# ML estimates for materials that may not exist (not first-principles results)

Within ML-RPBE, CuGe₂Sb₂ (001) in Pm, no. 6 is found to have a CH₃ adsorption energy using the revised PBE functional of Hammer, Hansen and Nørskov of 0.83 eV.

The (01-12) surface of Zn5Cu3Ir in P3m1 was studied in ML-BEEF-vdW, on RPBE's structures, where its energy of adsorption E_ad of oxygen at the BEEF-vdW level equals 0.24 eV.

Be₇MgP₁₆Si₈ (101) in P-4, no. 81 was studied in an ML model of the study of adsorption in HSE06+D4 (starting from r2SCAN's structures), where its CO adsorption energy (HSE06+D4) equals -1.12 eV.

Within an ML model of the study of adsorption in HSE06 (starting from r2SCAN's structures), Sb₂SeTe₂ (0001) in R-3m, no. 166 is found to have a DFT-HSE06 adsorption energy of atomic carbon of 4.80 eV.

SSe₃Ti₃ (30-31) in P6₃/m, no. 176 was studied in ML-r²SCAN, where its r2SCAN-calculated nitrogen adsorption energy ΔE_N equals -0.88 eV.

Cu₂MgO₃ (010) in Pmmn, no. 59 was studied in an ML model of the study of adsorption in HSE06 (starting from r2SCAN's structures), where its HSE06 adsorption energy of CH₃ equals 0.62 eV.

The (0001) surface of Y4Rh9V5 in R-3m was studied in ML-r²SCAN, where its r²SCAN adsorption energy of H₂O equals -0.94 eV.

CdS₂ (210) in Pa-3, no. 205 was studied in an ML model of the study of adsorption in HSE06 (starting from r2SCAN's structures), where its HSE06 adsorption energy of CO equals -0.36 eV.